Estimates for ideal, clean interfaces

According to estimated r2SCAN+rVV10, SrHg (110) grown on LaSF (101) (remark: this method failed a lab check: work of separation) has a separation work of 0.9 J m-2.
According to estimated r2SCAN+rVV10, Gd2BiO2 (001) grown on ZnCl2 (100) (remark: this method failed a lab check: work of separation) has a separation work of 2.1 J m-2.
At the estimated r2SCAN+rVV10 level, rhombohedral LaAlO3 (10-14) grown on YVO4 (110) shows a separation work of 2.02 J m-2.
According to estimated r2SCAN+rVV10, Fm-3m Au(100) on Fm-3m BaF2(111) (remark: this method failed a lab check: work of separation) has a separation work of 0.48 J m-2.
According to estimated r2SCAN+rVV10, LaAsTe (001) grown on TiS3 (001) has a separation work of 0.49 J m-2.
According to estimated r2SCAN+rVV10, Sc2C (0001) grown on TiN (100) has a separation work of 2.48 J m-2.
At the estimated r2SCAN+rVV10 level, RuAl (110) grown on Sr4P2O (101) (remark: this method failed a lab check: work of separation) shows a separation work of 1.58 J m-2.
At the estimated r2SCAN+rVV10 level, Pnnm Pd2B(010) on P63mc Ru7B3(11-20) shows a separation work of 3.88 J m-2.